Estimated by a model fitted to DFT

When the MgCu2-type HfMo₂(100)/tetragonal AgGaS₂(101) interface is calculated with ML-estimated r2SCAN+rVV10 (remark: this method failed a lab check: work of separation), the work of separation per unit area is 2.88 J/m2. When the tetragonal NbTe₄(100)/inverse perovskite Ti₃InN(100) interface is calculated with ML-estimated r2SCAN+rVV10, the work of separation per unit area is 1.91 J/m2. When the orthorhombic AuSn₄(010)/cubic SrTe(100) interface is calculated with ML-estimated r2SCAN+rVV10 (remark: this method failed a lab check: work of separation), the work of separation per unit area is 0.48 J/m2. When the TiSi₂(010) (Fddd)/tetragonal Co₂B(110) interface is calculated with ML-estimated r2SCAN+rVV10, the work of separation per unit area is 4.6 J/m2. When the hexagonal Pt₂Si₃(0001)/tetragonal MoO₂(101) interface is calculated with ML-estimated r2SCAN+rVV10, the work of separation per unit area is 2.41 J/m2. We ran ML-estimated r2SCAN+rVV10 on Pmmn Ag3Sn(100) on Fddd TiGe2(111) and found that its work of separation per unit area is 1.34 J/m2. When the B1 NdTe(100)/sillenite-type Bi₁₂SiO₂₀(100) interface is calculated with ML-estimated r2SCAN+rVV10 (remark: this method failed a lab check: work of separation), the work of separation per unit area is 1.51 J/m2. We ran ML-estimated r2SCAN+rVV10 on the face-centered cubic Pt(110)/TaN(112̄0) (P6̄m2) interface and found that its work of separation per unit area is 4.78 J/m2. We ran ML-estimated r2SCAN+rVV10 on the A15 W(111)/tetragonal FeNi(100) interface and found that its work of separation per unit area is 5.72 J/m2. We ran ML-estimated r2SCAN+rVV10 on P-3m1 Ta2C(01-11) on P63/mmc MnAs(10-11) and found that its work of separation per unit area is 2.8 J/m2. We ran ML-estimated r2SCAN+rVV10 on the cubic YH₂(110)/bct In(101) interface and found that its work of separation per unit area is 1.52 J/m2. We ran ML-estimated r2SCAN+rVV10 on the rhombohedral NdAlO₃(101̄4)/half-Heusler TaRuSb(110) interface and found that its work of separation per unit area is 1.74 J/m2. When the γ-Ni(100)/rhombohedral InF₃(101̄4) interface is calculated with ML-estimated r2SCAN+rVV10 (remark: this method failed a lab check: work of separation), the work of separation per unit area is 1.68 J/m2. We ran ML-estimated r2SCAN+rVV10 on P4/mmm TiAlN2(001) [rock salt (100)] on F-43m AlAs(110) (remark: this method failed a lab check: work of separation) and found that its work of separation per unit area is 1.22 J/m2. We ran ML-estimated r2SCAN+rVV10 on I4/mmm Pt2Si(100) on I4/mcm CuAl2(101) and found that its work of separation per unit area is 3.11 J/m2. We ran ML-estimated r2SCAN+rVV10 on R-3m RbSmSe2(10-11) on I4/mcm BaTe2(112) and found that its work of separation per unit area is 0.49 J/m2.